Formula  Symmetry  Method  Result
La$_2$KCuO$_2$Se$_2$  P$\bar{4}$m2  ML-r2SCAN meta-GGA  linear pressure coefficient of E$_g$ 40 meV/GPa
La$_2$Pt$_3$Cu intermetallic  Fmmm  ML-r2SCAN meta-GGA  400–700 nm absorption cross section per volume of a sphere in water in the small-particle limit 11.6 μm²/μm³